## F$_6$Zn (space group No. 2)
ML-r2SCAN+rVV10 results
minimum lattice contribution to the thermal conductivity: 0.701 W/mK

## Sc2HfZn5 (space group I4/mmm)
ML-DFT (r2SCAN) results
reflectance at 450 nm: 50.6 %

## MgO$_8$Y$_4$ (space group No. 1)
ML-r2SCAN shifted to the HSE06 gap results
direct-transition absorption onset at α = 10 × 10⁴ cm⁻¹: 5.59 eV

## Cu3MgS8 (space group R-3), (0001) surface
ML-r2SCAN+rVV10 results
average surface stress (f$_{xx}$ + f$_{yy}$)/2 (positive in tension): 1.04 N/m

## glassy Si–Ge–Al–O (25.2 at.% Si, 4.8 at.% Ge, 4.1 at.% Al and 66 at.% O)
ML-r2SCAN+rVV10 results
remark: a learned potential made the glass
mean bond length: 1.647 Å

## C$_{12}$H$_{16}$Cl$_4$La$_2$S$_6$Pd (space group No. 2)
ML-r2SCAN + SOC results
band gap E$_g$ including spin-orbit coupling (r2SCAN): 1.54 eV

## CdRaTe$_2$ (space group No. 166)
ML-r2SCAN+rVV10 results
density-of-states mass m$_d$* for holes: 1.64 m₀

## PtSc$_3$Y$_3$ (space group No. 12)
ML-DFT (r2SCAN) results
energy of the lowest-lying plasmon: 12.4 eV

## As$_2$Li$_2$NaNd (space group No. 164)
ML-DFT (r2SCAN) results
c-axis hole mass m$_h$,c: 0.155 m₀

## ZnSnAsP (space group I212121), (101) surface
ML-DFT (r2SCAN) results
average surface stress (f$_{xx}$ + f$_{yy}$)/2 (positive in tension): 1.57 N/m

## Co$_2$Ru$_{13}$ (space group No. 67)
ML-DFT (r2SCAN) results
density of states at the Fermi energy: 0.87 per eV per atom

## La2Rh2Al (space group Immm)
ML-DFT (r2SCAN) results
absorptive part of the interband relative permittivity at 1.25 eV: 25.4